ML-r2SCAN and r2SCAN+rVV10 gives LiTaN$_{2}$ (space group R$\bar{3}$m, no. 166) an electronic permittivity of 8.4.